Output of a DFT surrogate (not first-principles results)

Calculations on monoclinic H8Ba3Sr3Si4N12 (P2) with ML-r2SCAN meta-GGA yield an optical dielectric constant calculated with r2SCAN of 4.04.
With ML-HSE06 hybrid DFT, we obtain for hexagonal Ba5Nb3O13 (P6_3/m) an electronic part of the relative permittivity (εel) of 3.68.
Calculations on monoclinic Pb2NpO5 (P2_1/c) with ML-HSE06, on the structure from r2SCAN+U yield an electronic part of the relative permittivity (εel) of 4.99.
With ML-HSE06 hybrid DFT, we obtain for SrHfGe3O9 (Cmcm) an electronic part of the relative permittivity (εel) of 3.36.